Estimates, from a fitted model

For each compound: ML-estimated ΔH_f [eV per atom]; ML-estimated atomic volume [Å^3]
Pt$_2$Th, -1.2, 20.3
CsPuO$_3$, -3.0, 17.74
UCuO4, -2.5, 12.98
USb$_3$, -0.48, 26.3
K$_6$U$_2$SnO$_{11}$, -2.6, 17.16
U$_5$Ge$_2$Te$_3$O$_{23}$, -2.5, 15.22
U$_2$GeH$_4$O$_{10}$, -2.2, 12.77
Th2O3, -3.7, 15.88